CuGa5Rh8 (space group F-43m) / ML-r²SCAN+rVV10 / plasma energy ħω_p: 4.61 eV
Pd15Cu4In (space group P4/mmm) / ML-r2SCAN / plasma energy ħω_p: 5.07 eV